Approximate values: calculated results with some random noise added.

For a system consisting of S in place of Ge or Si at the interface of Si0.75Ge0.25 on Si(110) (1.19×10¹⁴ per cm²) (remark: the alloy is an ordered stand-in), the approximate hybrid DFT (HSE06) energy of segregation to the interface from within Si<sub>0.75</sub>Ge<sub>0.25</sub> is 0.04 eV.
The approximate DFT (r2SCAN) data give the energy of segregation to the interface from within Al<sub>0.5</sub>Ga<sub>0.5</sub>As for Sb in place of As at the interface of Al0.5Ga0.5As on GaAs(001) (0.78×10¹⁴ per cm²) as about -0.1 eV.
Note on Br in an interfacial interstitial site of the Si<sub>0.5</sub>Ge<sub>0.5</sub>/Si(111) heterostructure (1.95×10¹⁴ per cm²) (remark: another sort of site lies lower; the alloy is an ordered stand-in): energy of segregation to the interface from within Si<sub>0.5</sub>Ge<sub>0.5</sub> with approximate hybrid DFT (HSE06) is about 0.03 eV.
The approximate hybrid DFT (HSE06) number for the dopant segregation energy (interface minus Si bulk) of Te in place of Ge or Si at the interface of Si0.75Ge0.25 on Si(110) (1.19×10¹⁴ per cm²) (remark: the alloy is an ordered stand-in) is about 0.0 eV.
As for In in place of Ge or Si at the interface of Ge on Si(110) (0.8×10¹⁴ per cm²), the dopant segregation energy (interface minus Si bulk) with approximate DFT (r2SCAN) comes out at about -0.4 eV.
This section concerns Ge on (001)-oriented Si<sub>0.25</sub>Ge<sub>0.75</sub> with Zn occupying Ge or Si lattice sites at the interface (0.79×10¹⁴ per cm²) (remark: the alloy is an ordered stand-in), whose energy of segregation to the interface from within Si<sub>0.25</sub>Ge<sub>0.75</sub> in approximate DFT (r2SCAN) is -0.26 eV.
Within approximate DFT (r2SCAN), the dopant segregation energy (interface minus Si bulk) for In in place of Ge or Si at the interface of Si on Si0.75Ge0.25(001) (0.83×10¹⁴ per cm²) (remark: the alloy is an ordered stand-in) comes to -0.16 eV.
Approximate hybrid DFT (HSE06) puts the energy of segregation to the interface from within In<sub>0.5</sub>Ga<sub>0.5</sub>As for an interfacial Zn impurity occupying the Al, Ga or In site in the In<sub>0.5</sub>Al<sub>0.5</sub>As-on-In<sub>0.5</sub>Ga<sub>0.5</sub>As(001) heterostructure (1.44×10¹⁴ per cm²) at -0.03 eV.
When Te in place of Ge or Si at the interface of Ge on Si0.25Ge0.75(001) (1.59×10¹⁴ per cm²) (remark: the alloy is an ordered stand-in) is treated with approximate DFT (r2SCAN), the dopant segregation energy (interface minus Ge bulk) is about -0.2 eV.
With exchange and correlation described by approximate hybrid DFT (HSE06), the dopant segregation energy (interface minus Ge bulk) for C in place of Ge or Si at the interface of Ge on Si(001) (1.69×10¹⁴ per cm²) is about -0.36 eV.
With exchange and correlation described by approximate DFT (r2SCAN), the dopant segregation energy (interface minus Si bulk) for H as an interstitial at the interface of Si0.75Ge0.25 on Si(110) (0.6×10¹⁴ per cm²) (remark: the alloy is an ordered stand-in) is -0.05 eV.
Checked the approximate hybrid DFT (HSE06) energy of segregation to the interface from within In<sub>0.5</sub>Ga<sub>0.5</sub>P for As substituting for P at the In<sub>0.5</sub>Al<sub>0.5</sub>P/In<sub>0.5</sub>Ga<sub>0.5</sub>P(001) heterointerface (1.55×10¹⁴ per cm²) and got about 0.06 eV.
For Bi_Ge or Bi_Si at the Si<sub>0.5</sub>Ge<sub>0.5</sub>/Si(110) interface (1.19×10¹⁴ per cm²) (remark: the alloy is an ordered stand-in), we find the approximate DFT (r2SCAN) dopant segregation energy (interface minus Si bulk) to be about 0.00 eV.
We consider F in an interfacial interstitial site of the Si<sub>0.5</sub>Ge<sub>0.5</sub>/Si(001) heterostructure (1.69×10¹⁴ per cm²) (remark: the alloy is an ordered stand-in), for which the approximate hybrid DFT (HSE06) energy of segregation to the interface from within Si<sub>0.5</sub>Ge<sub>0.5</sub> is about -0.1 eV.
Density functional theory with approximate DFT (r2SCAN) puts the energy of segregation to the interface from within Si<sub>0.5</sub>Ge<sub>0.5</sub> for Pb_Ge or Pb_Si at the Si<sub>0.5</sub>Ge<sub>0.5</sub>/Si(111) interface (1.95×10¹⁴ per cm²) (remark: the alloy is an ordered stand-in) at -0.03 eV.
For a system consisting of Ge on (001)-oriented Si<sub>0.25</sub>Ge<sub>0.75</sub> with P occupying Ge or Si lattice sites at the interface (1.59×10¹⁴ per cm²) (remark: the alloy is an ordered stand-in), the approximate DFT (r2SCAN) energy of segregation to the interface from within Si<sub>0.25</sub>Ge<sub>0.75</sub> is 0.02 eV.
